# Values estimated by a neural network (not first-principles results)

Calculations on a-HfLuON (26.5 at.% Hf, 11.9 at.% Lu, 43.1 at.% O and 18.5 at.% N) with ML-r²SCAN+rVV10 (remark: a learned potential made the glass) yield an E_form of -3.12 eV/atom.

Calculations on the In0.3125Ga0.6875As0.75Sb0.25/Ga0.0625Al0.9375As heterojunction grown on InP(110) with ML-HSE06 with spin–orbit coupling (remark: this method failed a lab check) yield a VBM of In0.3125Ga0.6875As0.75Sb0.25 relative to Al0.9375Ga0.0625As of 0.67 eV.

With ML-r²SCAN+rVV10, we obtain for La3As (#63) a shear modulus G of 21.2 GPa.

Calculations on Bi2Te3 (#166) with ML-DFT (PBEsol) yield a shear modulus G of 18.3 GPa.

With ML-r²SCAN+rVV10, we obtain for MgSi3 (#194) a shear modulus G of 33.1 GPa.

With ML-r²SCAN+rVV10, we obtain for a-As-Sb-Se-S (35 at.% Sb, 25 at.% Se and 4 at.% S, balance As) (remark: a learned potential made the glass) a density of 5.26 g cm⁻³.

With ML-DFT (r2SCAN), we obtain for Ga2AgPdLa (#216) a ħω_p of 5.03 eV.

Calculations on a-AlBaBON (33.4 at.% Al, 10.1 at.% Ba, 2.3 at.% B, 35.2 at.% O and 19 at.% N) with ML-r²SCAN with HSE06's shift (remark: a learned potential made the glass; this method failed a lab check) yield a predicted Tauc band gap of 4.09 eV.